Surrogate-model predictions

Task: estimate the estimated r²SCAN+rVV10 result for CsCl-type HoHg(110) on top of C15 YRh₂(100).
Answer: work of interfacial separation 3.05 J/m^2